Machine-learning estimates, not calculations

When the NiSi₂(110) [Fm3̄m]/CuS(0001) [P6₃/mmc] interface is calculated with ML-estimated r²SCAN+rVV10, the work of interfacial separation is 1.54 J/m^2.
We ran ML-estimated r²SCAN+rVV10 on La(111) deposited on Ga₂O₃(0001) (corundum type) (remark: this method failed a lab check: a work of adhesion's change between two substrates) and found that its work of separation (WoS) is 2.52 J/m^2.
When Fm-3m Xe(111) on Fm-3m BaF2(111) is calculated with ML-estimated r²SCAN+rVV10, the work of interfacial separation is 0.16 J/m^2.
We ran ML-estimated r²SCAN+rVV10 on Pm-3m LaPb3(100) on P3121 AlAsO4(01-12) (remark: this method failed a lab check: work of separation) and found that its work of interfacial separation is 2.01 J/m^2.